Estimates for ideal, clean interfaces

When hexagonal LaGa₂ (0001)/hexagonal BN (0001) is calculated with ML-r2SCAN+rVV10 (remark: this method failed a lab check: work of separation), the W_sep is 0.61 J/m2. When cubic ErAs (100)/cubic ZrRu (111) is calculated with ML-r2SCAN+rVV10, the W_sep is 2.66 J/m2. We ran ML-r2SCAN+rVV10 on Cmcm FeAl6(001) on Pm-3m LuMg(110) and found that its W_sep is 2.52 J/m2. We ran ML-r2SCAN+rVV10 on orthorhombic ScSi (010)/orthorhombic Ta₃N₅ (001) (remark: this method failed a lab check: work of separation) and found that its W_sep is 2.5 J/m2. We ran ML-r2SCAN+rVV10 on monoclinic Nb₂Se (100)/rhombohedral IrF₃ (10-11) (remark: this method failed a lab check: work of separation) and found that its W_sep is 2.48 J/m2. When orthorhombic TiSi (210)/cubic BN (100) is calculated with ML-r2SCAN+rVV10 (remark: this method failed a lab check: work of separation), the W_sep is 2.6 J/m2. We ran ML-r2SCAN+rVV10 on orthorhombic Co₂Si (001)/InSe (0001) [P-6m2] (remark: this method failed a lab check: work of separation) and found that its W_sep is 1.15 J/m2. We ran ML-r2SCAN+rVV10 on trigonal SrMg₂As₂ (0001)/tetragonal Bi₂O₂Se (103) and found that its W_sep is 1.06 J/m2.